Estimated by a model fitted to DFT

ζ-Fe2N-type W2C(101) on cubic Ar(111) by estimated r²SCAN+rVV10 (remark: this method failed a lab check: work of separation) -> work of separation W_sep 0.21 J/m²
fcc Cu(111) on orthorhombic Pd3S(001) by estimated r²SCAN+rVV10 -> work of separation W_sep 2.49 J/m²
hexagonal Hf5Ge3(10-10) on cubic Yb(110) by estimated r²SCAN+rVV10 -> work of separation W_sep 2.02 J/m²
cubic BaMoO3(100) on orthorhombic LaInO3(100) by estimated r²SCAN+rVV10 (remark: this method failed a lab check: work of separation) -> work of separation W_sep 1.68 J/m²
tetragonal TiH2(101) on tetragonal Sr2TiO4(001) by estimated r²SCAN+rVV10 (remark: this method failed a lab check: work of separation) -> work of separation W_sep 0.9 J/m²
Mn5Si3-type Ti5Si3(10-10) on orthorhombic Sr2SnS4(010) by estimated r²SCAN+rVV10 (remark: this method failed a lab check: work of separation) -> work of separation W_sep 2.8 J/m²
Fm-3m GdSb(100) on F-43m BAs(100) by estimated r²SCAN+rVV10 (remark: this method failed a lab check: work of separation) -> work of separation W_sep 1.4 J/m²
body-centered cubic Ta(100) on orthorhombic ScSi(111) by estimated r²SCAN+rVV10 -> work of separation W_sep 3.23 J/m²